Estimated by a model fitted to DFT

Formula; Functional; Remark; Ideal work of separation [J m⁻²]
cubic MgSe₂ (110)/tetragonal ZnSnSb₂ (110); ML-estimated r2SCAN+rVV10; -; 0.8
tetragonal BaNb₄O₆ (001)/rhombohedral Ge₄As₂Te₇ (0001); ML-estimated r2SCAN+rVV10; this method failed a lab check: work of separation; 0.7
tetragonal CuAl₂ (110)/cubic ScRh₃ (111); ML-estimated r2SCAN+rVV10; -; 4.3
tetragonal MnGa (001)/orthorhombic YSi (001); ML-estimated r2SCAN+rVV10; -; 2.6
tetragonal Ti₂N (110)/cubic Rb₂PtCl₆ (111); ML-estimated r2SCAN+rVV10; this method failed a lab check: work of separation; 2.2
trigonal Ti₃O (0001)/orthorhombic CoB (001); ML-estimated r2SCAN+rVV10; -; 6.5
cubic VTc (100)/cubic K₂SnCl₆ (100); ML-estimated r2SCAN+rVV10; this method failed a lab check: work of separation; 0.7
In (101) on top of CeO₂ (110) (fluorite type); ML-estimated r2SCAN+rVV10; this method failed a lab check: a work of adhesion's change between two substrates; 1.3